Formula	System	Method	Remark	Result
I4/mmm Hf3Te2(001) on R-3m RbLaO2(10-14)	-	ML-r2SCAN+rVV10 with HSE06 band edges	this method failed a lab check	Schottky barrier Φ<sub>n</sub> 3.7 eV
D8m pentatungsten trisilicide	(112) face	ML-r2SCAN	-	work function φ 4.4 eV